# Surrogate-model predictions for known or invented materials (not calculations)

When Si$_{0.6}$Al$_{0.4}$O$_{1.055}$N$_{0.497}$ glass is calculated with ML-hybrid DFT (HSE06) (remark: a learned potential made the glass), the predicted gap with tail states is 4.6 eV. When amorphous S20Ga19Se46Te15 is calculated with ML-hybrid DFT (HSE06) (remark: a learned potential made the glass), the predicted E$_g$ excluding tail states is 1.6 eV. When Ge$_{16}$Ga$_{22}$As$_5$Se$_{42}$Te$_{15}$ glass is calculated with ML-r²SCAN+D3 (remark: a learned potential made the glass), the predicted E$_g$ excluding tail states is 1.5 eV. We ran ML-DFT (r2SCAN) on Mg$_{0.51}$Si$_{0.31}$Ta$_{0.18}$O$_{1.053}$N$_{0.351}$ glass (remark: a learned potential made the glass) and found that its predicted gap with tail states is 3.1 eV. We ran ML-DFT (r2SCAN) on 71SiO$_2$-18.7Y$_2$O$_3$-10.3Al$_2$O$_3$ glass (mol%) (remark: a learned potential made the glass) and found that its predicted gap with tail states is 4.7 eV. When 78SiO$_2$-12.2Y$_2$O$_3$-5.5Al$_2$O$_3$-4.3Sc$_2$O$_3$ glass (mol%) is calculated with ML-hybrid DFT (HSE06) (remark: a learned potential made the glass), the predicted gap with tail states is 5.8 eV. We ran ML-hybrid DFT (HSE06) on Si$_{0.65}$Ta$_{0.24}$La$_{0.11}$O$_{1.914}$N$_{0.101}$ glass (remark: a learned potential made the glass) and found that its predicted gap with tail states is 4.6 eV. We ran ML-hybrid DFT (HSE06) on 36Y$_2$O$_3$-52.9SiO$_2$-7.4La$_2$O$_3$-3.7Ta$_2$O$_5$ glass (mol%) (remark: a learned potential made the glass) and found that its predicted gap with tail states is 5.5 eV. We ran ML-r²SCAN+D3 on Ge$_{20}$As$_{13}$Te$_{47}$Se$_{20}$ glass (remark: a learned potential made the glass) and found that its predicted E$_g$ excluding tail states is 1.1 eV. When amorphous Ge19S48Se33 is calculated with ML-r²SCAN+D3 (remark: a learned potential made the glass), the predicted E$_g$ excluding tail states is 2.1 eV. We ran ML-DFT (r2SCAN) on 50.9Al$_2$O$_3$-20.5La$_2$O$_3$-21.4SiO$_2$-7.1Ta$_2$O$_5$ glass (mol%) (remark: a learned potential made the glass) and found that its predicted gap with tail states is 4.2 eV. When La20.5Si17.5O54.6N7.4 glass is calculated with ML-DFT (r2SCAN) (remark: a learned potential made the glass), the predicted gap with tail states is 3.7 eV.